# Properties predicted by machine learning for real and hypothetical materials (not first-principles results)

formula & theory & ΔG_seg at grain boundaries [eV] \\
\hline
O in Ru at 600 K & ML-DFT (r2SCAN) & -1.46 \\
Te solute in hcp Co at 500 K & ML-DFT (r2SCAN) & -0.78 \\
iridium containing dissolved strontium at 700 kelvin & ML-DFT (r2SCAN) & -2.28 \\
C solute in hcp Co at 400 K & ML-DFT (r2SCAN) & -0.58 \\
Br in hcp Co at 500 K & ML-DFT (r2SCAN) & -1.13 \\
tantalum containing dissolved sulfur at 600 kelvin & ML-DFT (r2SCAN) & -2.33 \\
cobalt containing dissolved silicon at 400 kelvin & ML-DFT (r2SCAN) & -0.31 \\
copper containing dissolved rhodium at 500 kelvin & ML-DFT (r2SCAN) & -0.13 \\
W in Al at 750 K & ML-DFT (r2SCAN) & -0.35 \\
palladium containing dissolved cobalt at 800 kelvin & ML-DFT (r2SCAN) & -0.17 \\
ruthenium containing dissolved oxygen at 650 kelvin & ML-DFT (r2SCAN) & -1.45 \\
copper containing dissolved gold at 700 kelvin & ML-DFT (r2SCAN) & -0.32 \\
iridium containing dissolved boron at 500 kelvin & ML-DFT (r2SCAN) & -1.69 \\
Ni in Mo at 500 K & ML-DFT (r2SCAN) & -1.24 \\
Nb in Al at 800 K & ML-DFT (r2SCAN) & -0.36 \\
aluminum containing dissolved tellurium at 550 kelvin & ML-DFT (r2SCAN) & -1.09 \\